Estimates, from a fitted model

For each compound: ML-estimated band-gap energy [electron-volts]; ML-estimated Hill shear modulus [GPa]; ML-estimated thermal expansion coefficient α [10⁻⁶ K⁻¹]; ML-estimated melting temperature [kelvins]
Mg0.82Cd0.18Se = 3.3, 16.0, 5.3, 1542
Rb1.8Na0.2BaTa2Se11 = 1.6, 10.7, 23.5, 1030
AgGaZn2As4 [I-42m] = 0.8, 31.3, 9.2, 1087
Al2Ag2TeS3 = 2.9, 19.3, 6.7, 1233
Cu0.95Al1.05Se1.9 = 2.7, 28.7, 8.3, 1438
Na2Y4Ge4O15 = 5.2, 44.5, 8.1, 1728
K2NaIn0.95Ga0.05As2 = 1.0, 14.2, 24.8, 981
Na2Pt0.8Mn0.2I6O18 = 2.1, 18.6, 25.8, 713